monoclinic Si6Ge4P4IrRh (space group Cc)
functional: ML-HSE06
electronic part of the relative permittivity (εel): 16

monoclinic V2Ca3Li2O7Cl4 (space group C2/m)
functional: ML-HSE06
electronic part of the relative permittivity (εel): 3.0

triclinic ScBaHO2 (space group P-1)
functional: ML-r2SCAN
ion-clamped dielectric constant (r²SCAN): 4.0

cubic ZrOS (zirconium oxysulfide) (space group P2_13)
functional: ML-HSE06, on the structure from r2SCAN+rVV10
electronic contribution to the relative permittivity at the HSE06 level: 6.5

monoclinic NpCeRb2S4 (space group P2/m)
functional: ML-r2SCAN+rVV10 and PBEsol+U
electronic part of the relative permittivity (εel): 5.4

orthorhombic NiBa4SbO8 (space group Cmmm)
functional: ML-HSE06
electronic part of the relative permittivity (εel): 4.4

hexagonal AgY2PO2 (space group P6_3/mmc)
functional: ML-r2SCAN
ion-clamped dielectric constant (r²SCAN): 8

orthorhombic AlLu3O6 (space group Cmc2_1)
functional: ML-r2SCAN
electronic part of the relative permittivity (εel): 3.7

hexagonal yttrium indium oxide (space group P6_3cm)
functional: ML-r2SCANh
electronic part of the relative permittivity (εel): 3.9

rhombohedral HfMg4O6 (space group R-3c)
functional: ML-r2SCAN
ion-clamped dielectric constant (r²SCAN): 3.5

In7Ga9As4P12 (space group I-42m)
functional: ML-r2SCAN
ion-clamped dielectric constant (r²SCAN): 10

antipovite (Cu5O10P2)
functional: ML-HSE06, on the structure from r2SCAN+U
electronic part of the relative permittivity (εel): 3.5

hexagonal TbK3Si2O7 (space group P6_3/mcm)
functional: ML-r2SCAN
ion-clamped dielectric constant (r²SCAN): 2.7

orthorhombic WYN3 (space group Pna2_1)
functional: ML-r2SCAN and PBEsol+U
electronic part of the relative permittivity (εel): 12

SrSnO2 (space group R-3m)
functional: ML-r2SCAN
ion-clamped dielectric constant (r²SCAN): 5.2

cubic La3AsTe3 (space group I4_132)
functional: ML-r2SCAN
electronic part of the relative permittivity (εel): 10